# Machine-learning estimates for real and hypothetical materials

When Fe3Ag (Fm-3m, #225) is calculated with ML-DFT-r2SCAN, the ferromagnetic stabilization energy relative to the lowest competing magnetic order is 87 meV per magnetic atom. When MnTa8 (I4/mmm, #139) is calculated with ML-DFT-r2SCAN, the ferromagnetic stabilization energy relative to the lowest competing magnetic order is -8 meV per magnetic atom.